Crystal	Theory	Remark	Work of separation W_sep without relaxation [J m-2]
Hf3Ru/a-HfSiO4 interface, interfacial oxygen 2 nm⁻²	ML-DFT (r2SCAN)	a learned potential made the glass	2.7
AgSr on amorphous HfSiO4 with 4.5 O/nm² between them	ML-DFT (r2SCAN)	a learned potential made the glass	2.2
crystalline NiZrN2/a-Al2O3 interface, interfacial oxygen 7 nm⁻²	ML-DFT (r2SCAN)	a learned potential made the glass	2.7
crystalline Zr3Hf/a-HfSiO4 interface, interfacial oxygen 4.5 nm⁻²	ML-DFT (r2SCAN)	a learned potential made the glass	2.3
Pt3Bi/a-Al2O3 interface, interfacial oxygen 4.5 nm⁻²	ML-DFT (r2SCAN)	a learned potential made the glass	1.7
La3Cd/a-HfO2 interface	ML-DFT (r2SCAN)	a learned potential made the glass	3.0
Zn/a-HfO2 interface, interfacial oxygen 4.5 nm⁻²	ML-DFT (r2SCAN)	a learned potential made the glass	2.8
crystalline Nb3WC4/a-Al2O3 interface	ML-DFT (r2SCAN)	a learned potential made the glass	1.1
AuW/a-SiO2 interface	ML-DFT (r2SCAN)	a learned potential made the glass	0.2
crystalline GaAlN2/a-HfO2 interface, interfacial oxygen 2 nm⁻²	ML-DFT (r2SCAN)	a learned potential made the glass	3.5
crystalline VWN2/a-Al2O3 interface	ML-DFT (r2SCAN)	a learned potential made the glass	1.6
crystalline CuIr/a-HfSiO4 interface, interfacial oxygen 2 nm⁻²	ML-DFT (r2SCAN)	a learned potential made the glass	1.0
largely disordered Ni3Hf/a-SiO2 interface	ML-DFT (r2SCAN)	a learned potential made the glass	2.4
Au3Zr on amorphous Al2O3	ML-DFT (r2SCAN)	a learned potential made the glass	1.4
crystalline AlNb/a-HfO2 interface, interfacial oxygen 4.5 nm⁻²	ML-DFT (r2SCAN)	a learned potential made the glass	2.9
crystalline TaTiC2 on amorphous Al2O3	ML-DFT (r2SCAN)	a learned potential made the glass	1.2
TiMo/a-Al2O3 interface	ML-DFT (r2SCAN)	a learned potential made the glass	3.3
BaCu/a-Al2O3 interface	ML-DFT (r2SCAN)	a learned potential made the glass	2.1
BiSc/a-HfO2 interface	ML-DFT (r2SCAN)	a learned potential made the glass	2.0
largely disordered Cd3Al/a-Al2O3 interface, interfacial oxygen 2 nm⁻²	ML-DFT (r2SCAN)	a learned potential made the glass	2.2
crystalline MoZrC2/a-Al2O3 interface	ML-DFT (r2SCAN)	a learned potential made the glass	1.3
Hf3Pt/a-ZrO2 interface	ML-DFT (r2SCAN)	a learned potential made the glass	4.3
Tc3Cu/a-Al2O3 interface, interfacial oxygen 4.5 nm⁻²	ML-DFT (r2SCAN)	a learned potential made the glass	2.0
Co3Zr/a-ZrO2 interface	ML-DFT (r2SCAN)	a learned potential made the glass	3.2
Ni3Mo on amorphous ZrO2 with 7 O/nm² between them	ML-DFT (r2SCAN)	a learned potential made the glass	2.8
PbPt3/a-HfO2 interface	ML-DFT (r2SCAN)	a learned potential made the glass	0.8
Pd3Sr on amorphous ZrO2	ML-DFT (r2SCAN)	a learned potential made the glass	2.0
MoW/a-ZrO2 interface, interfacial oxygen 7 nm⁻²	ML-DFT (r2SCAN)	a learned potential made the glass	2.9
Ta3Ga/a-HfSiO4 interface	ML-DFT (r2SCAN)	a learned potential made the glass	1.2
crystalline La3TiN4/a-HfO2 interface	ML-DFT (r2SCAN)	a learned potential made the glass	2.7
MoV on amorphous ZrO2	ML-DFT (r2SCAN)	a learned potential made the glass	3.2
crystalline CuPt/a-ZrO2 interface	ML-DFT (r2SCAN)	a learned potential made the glass	1.2